Values estimated by a neural network for known or invented materials.

When C13H17N3SeS (space group P-1) is calculated with ML-r²SCAN+rVV10, the hole mass is 8.9 m_e.

When ZrRh2Ga3 (space group P4/mmm) is calculated with ML-r²SCAN, the plasma frequency is 4.36 eV.